SrCa2C2Br3O6 (Pmna), F on O's site by ML-r²SCAN with HSE06 band edges (remark: further charges may be stable) → (0/+1) CTL above the VBM 1.8 eV
LiCaLuMgS4 (P2/m), S on Li's site by ML-r²SCAN+rVV10 with HSE06 band edges (remark: further charges may be stable) → (0/+1) CTL above the VBM 1.3 eV
monoclinic GeTiO4 (No. 13), Ti interstitial by ML-r²SCAN with HSE06 band edges (remark: further charges may be stable) → (0/+1) CTL above the VBM 3.8 eV
hexagonal Rb2BO3 (No. 194), Rb interstitial by ML-HSE06 hybrid DFT (remark: further charges may be stable) → (0/+1) CTL above the VBM 2.8 eV